Predictions of a model fitted to DFT

Formula  Space group  System  Functional  Remark  Result
SrSi2TeO6  P21/c  -  ML-r²SCAN  -  conduction-band effective mass 3 m_e
Zr3Al2Ge  Cmcm  (100) surface  ML-RPBE  -  E_ads(H) from RPBE -0.5 eV
tetragonal MoTc2Ge  P42/mmc  -  ML-r²SCAN  -  heat of formation 0.0 eV atom⁻¹
Pm-3m PdCu3(100) on Cmcm La3TaO7(100)  -  -  ML-r²SCAN+rVV10  this method failed a lab check  separation work 1.0 J/m²
orthorhombic Rb3NbS4  Pmn21  -  ML-r²SCAN  -  effective mass of holes 4 m_e
monoclinic BaCaCu2H6  C2/c  -  ML-HSE06  -  predicted VBM–CBM gap 2.1 eV
Hf–Al–Zr–O–N glass (21.2 at.% Hf, 16.5 at.% Al, 1.6 at.% Zr, 41.9 at.% O and 18.8 at.% N)  -  -  ML-r²SCAN+rVV10  a learned potential made the glass  mass density ρm 7.4 g cm⁻³
monoclinic Sc7O5F11(110) surface  C2  -  ML-r²SCAN  -  surface formation energy 0.7 J/m²
rhombohedral Ba7Si10P2Pt3  R-3m  -  ML-r²SCAN  -  predicted VBM–CBM gap 0.0 eV
rhombohedral Hf4Ge3N(01-18) surface  R-3m  -  an ML model of the study of adsorption in HSE06+D4 (starting from r²SCAN's structures)  -  HSE06+D4 adsorption energy of hydrogen -0.7 eV
tetragonal ordered Mg2.5Zn0.5Al  I4/mcm  -  ML-r²SCAN  -  predicted VBM–CBM gap 0.0 eV
Pd2Pt5Bi  I4/mmm  -  ML-r²SCAN+rVV10  -  heat of formation -0.1 eV atom⁻¹
Fe3CuHg3S7  P-4m2  at 300 K  ML-r²SCAN+rVV10  -  κ_lat without phonon-isotope scattering 1.1 W/(m·K)
CaPtF6 (01-12)/tetragonal BaTiO3 (100) interface  -  -  ML-r²SCAN+rVV10 with HSE06 band edges  -  valence band offset (film relative to the substrate) -1.1 eV
crystalline TaAlC2/a-HfSiO4, with 2 interfacial O atoms per nm²  -  -  ML-r²SCAN  a learned potential made the glass; this method failed a lab check  effective work function (EWF) 4.1 eV
monoclinic Li2Ga2S3Se(001) surface  C2  -  ML-r²SCAN+rVV10  -  surface formation energy 0.7 J/m²
AgPS3  C2/m  -  ML-HSE06  -  ε_inf 5.6
LaAlxSc1−xO3 (x = 0.75)–CaHfO3 heterointerface, (001) orientation, at the in-plane lattice constant of SrTiO3  -  -  an ML model of a dielectric-dependent hybrid with spin–orbit coupling  this method failed a lab check  conduction band offset (second layer relative to the first layer) 0.3 eV
amorphous 79.4Nb₂O₅·16.7Ta₂O₅·3.9TiO₂  -  -  ML-r²SCAN+rVV10  a learned potential made the glass  mass density ρm 4.6 g cm⁻³
InxGa1−xAs (x = 0.875)–InxAl1−xAs (x = 0.25) heterointerface, (001) orientation, at the in-plane lattice constant of InAs  -  -  ML-HSE06 with spin–orbit coupling  this method failed a lab check  valence band offset (first layer relative to the second layer) 0.1 eV
tetragonal V2MgIr3Ge4  P-4m2  -  ML-r²SCAN  -  heat of formation -0.4 eV atom⁻¹
In-doped Pt at 550 K  -  -  ML-r²SCAN  -  intergranular segregation free energy -0.2 eV
RuSb on top of 4H-SiC (000-1)  -  -  ML-r²SCAN  -  interfacial energy 1.2 J/m²
Ge6As2P6Se3  Imm2  (001) surface, from the bulk band edges  ML-HSE06  -  VBM depth below vacuum 5.4 eV